Estimated by a model fitted to DFT

We ran estimated HSE06 hybrid DFT on the hydrogen interstitial next to germanium substituting for silicon in 4H-silicon carbide (P63mc) and found that its pairing energy for Fermi energy at mid-gap (positive if bound) is 0.14 eV.